Machine-learning estimates, not calculations

We ran ML-predicted r2SCAN+rVV10 on silver(110) [Fm3̄m] on an InGaSb₂(112) [P4̄m2] [zincblende (110)] substrate (remark: this method failed a lab check: work of separation) and found that its interfacial work of separation is 1.14 J/m^2.
We ran ML-predicted r2SCAN+rVV10 on magnesium silicide (111) [Fm3̄m] on a zinc sulfide (0001)B [P6₃mc] substrate and found that its interfacial work of separation is 0.73 J/m^2.
When Fm-3m ZrB12(110) on Pnnm NiSb2(010) is calculated with ML-predicted r2SCAN+rVV10, the interfacial work of separation is 2.11 J/m^2.
We ran ML-predicted r2SCAN+rVV10 on hafnium diboride (112̄0) [P6/mmm] on a nickel(100) [Fm3̄m] substrate and found that its interfacial work of separation is 4.24 J/m^2.
When magnesium sulfide (100) [Fm3̄m] on a CaZnF₄(101) [I4₁/a] substrate is calculated with ML-predicted r2SCAN+rVV10, the interfacial work of separation is 0.92 J/m^2.
We ran ML-predicted r2SCAN+rVV10 on lutetium(101̄1) [P6₃/mmc] on a Zr₅Al₃C(101̄1) [P6₃/mcm] substrate and found that its interfacial work of separation is 3.02 J/m^2.
When tin(110) [I4₁/amd] on a RuGa₂(001) [Fddd] substrate is calculated with ML-predicted r2SCAN+rVV10 (remark: this method failed a lab check: work of separation), the interfacial work of separation is 2.1 J/m^2.
When Fm-3m Pt(110) on Pm-3m SrMg(111) is calculated with ML-predicted r2SCAN+rVV10, the interfacial work of separation is 4.22 J/m^2.
When HoMg(110) [Pm3̄m] on an AgScO₂(011̄2) [R3̄m] substrate is calculated with ML-predicted r2SCAN+rVV10 (remark: this method failed a lab check: work of separation), the interfacial work of separation is 2.9 J/m^2.
When strontium(101̄1) [P6₃/mmc] on a SrAgP(101̄0) [P6₃/mmc] substrate is calculated with ML-predicted r2SCAN+rVV10 (remark: this method failed a lab check: work of separation), the interfacial work of separation is 1.24 J/m^2.
When Sc₃InN(100) [Pm3̄m] on a terbium monotelluride (100) [Fm3̄m] substrate is calculated with ML-predicted r2SCAN+rVV10, the interfacial work of separation is 1.78 J/m^2.
We ran ML-predicted r2SCAN+rVV10 on Ce(001) on CoSi(110) (FeSi structure) (remark: this method has passed no lab check, and failed one on pairs that react) and found that its interfacial work of separation is 3.25 J/m^2.